{"formula": "orthorhombic BiMn2Na3O6", "sg": "Fddd, #70", "case": "(001) slab", "xc": "ML-r2SCAN", "height of occupied surface states above the valence-band maximum (VBM) [eV]": 0.247}
{"formula": "orthorhombic F5N2Nb", "sg": "Imm2, #44", "case": "(010) slab", "xc": "ML-r²SCAN+U", "height of occupied surface states above the valence-band maximum (VBM) [eV]": 0.330}
{"formula": "monoclinic O6RaV2", "sg": "C2/m, #12", "case": "(010) slab", "xc": "ML-r2SCAN", "height of occupied surface states above the valence-band maximum (VBM) [eV]": 0.309}
{"formula": "Sc(VO)2(AsO4)2", "sg": "P21/c", "case": "(10-4) surface", "xc": "ML-r²SCAN+U", "height of occupied surface states above the valence-band maximum (VBM) [eV]": 0.305}